{"formula": "RbIn3SbIrO10", "sg": "#163", "xc": "ML-DFT-HSE06", "high-frequency relative permittivity": 3.85}
{"formula": "ordered Cs0.5Rb0.5Na2YbP2O8", "sg": "#164", "xc": "ML-r2SCAN and HSE06", "high-frequency relative permittivity": 2.51}
{"formula": "IrAsS", "sg": "#198", "xc": "ML-HSE06, on the structure from r2SCAN+rVV10", "optical dielectric constant ε_∞ calculated with HSE06": 12.7}
{"formula": "CdSb2S4", "sg": "#166", "xc": "ML-DFT-r2SCAN", "high-frequency relative permittivity": 11.7}